At the ML-DFT (r2SCAN) level, NaY2Fe3Hf2O12 (I41/acd) shows a shear modulus of 64 GPa. At the ML-r2SCAN+rVV10 level, a film of tantalum(110) on TiO2-terminated barium titanate (001) (remark: this method failed a lab check) shows a work of separation of 3.24 J/m². According to ML-hybrid DFT (HSE06), ordered Cs₀.₅K₀.₅CoCl₄ (P-1) has an estimated band gap of 2.58 eV. At the ML-DFT (r2SCAN) level, neutral Vac_O in Fe₆WO₁₂ (R-3) (O-rich growth conditions) shows a formation energy of 3.52 eV.